Surrogate-model predictions for known or invented materials (not first-principles results):

Q: What does ML-r²SCAN on a learned potential's paths give for Cd vacancy hopping in Cd1 Mn2 O6 W1 (P-1, no. 2) (ion charge: 2, path: the easiest)?
A: The migration barrier is 0.91 eV.

Task: estimate the ML-r²SCAN on a learned potential's paths result for Pd vacancy hopping in Ag1 Ca1 Pd4 (C2/m, no. 12) (path: the easiest).
Answer: migration barrier 0.88 eV

Q: What does ML-r²SCAN+U on a learned potential's paths give for Sc migration by the interstitial mechanism in CuSc2GaO6 (Ibca) (charge: 3, path: the easiest)?
A: The migration barrier is 1.11 eV.

Task: estimate the ML-r²SCAN on a learned potential's paths result for Co vacancy hopping in B1 Co1 Ga1 (I4/mmm, no. 139) (path: the easiest).
Answer: migration barrier 2.06 eV

Task: estimate the ML-r²SCAN on a learned potential's paths result for O vacancy hopping in As1 Mg1 Ni2 O6 (P1, no. 1) (ion charge: -2, path: the easiest).
Answer: migration barrier 1.07 eV

Q: What does ML-r²SCAN on a learned potential's paths give for P vacancy hopping in B1 P1 Si2 (I-42d, no. 122) (path: the easiest)?
A: The migration barrier is 3.06 eV.

Q: What does ML-HSE06 on a learned potential's paths give for Co migration by the vacancy mechanism in SrLaCoFeO6 (Cm) (charge: 2, path: the easiest)?
A: The migration barrier is 2.09 eV.

Task: estimate the ML-HSE06 on a learned potential's paths result for Te migration by the interstitial mechanism in Ag3TaTe4 (I-42m) (path: the easiest).
Answer: migration barrier 0.33 eV